Zn2CaO3 [No. 90] was studied in ML-r2SCAN, where its estimated VBM–CBM gap equals 2.05 eV.

BiSrS2KrF3 [No. 62] was studied in ML-HSE06+D3, where its formation enthalpy equals -1.94 eV atom⁻¹.

Within ML-r²SCAN+rVV10 with HSE06 band edges, AuI(001) covered by Pt(111) (remark: this method failed a lab check) is found to have a φ_Bn of 1.56 eV.

Ni2In3 on InGaP2(110) was studied in ML-r2SCAN, where its interfacial energy per unit area (γ_int) equals 0.83 J/m2.

CaO2 [No. 62] was studied in ML-r2SCAN, where its optical dielectric constant equals 3.17.

2L-ScAgP2Te6 was studied in ML-r²SCAN+rVV10 (remark: this method failed a lab check), where its work of separation equals 0.283 J/m2.

A native H interstitial in C5H8O3S2 [No. 14] was studied in ML-HSE06 (remark: further charges may be stable), where its (0/1+) thermodynamic transition level above the valence band edge equals 1.60 eV.

Si0.48Al0.28Y0.24O1.74 glass was studied in ML-r2SCAN (remark: a learned potential made the glass), where its estimated band gap E_g including band-tail states equals 4.62 eV.